Surrogate-model predictions

formula	space group	case	method	remark	result
monoclinic HfO2	P21/c	interstitial Cu next to interstitial O	surrogate HSE06	shallow levels aren't counted	(+2/0) defect level above the top of the valence band 1.87 eV
theta-Al2O3	-	Cr(i)-N(O) associate	ML-estimated HSE06	shallow levels aren't counted	(0/-1) defect level above the top of the valence band 5.67 eV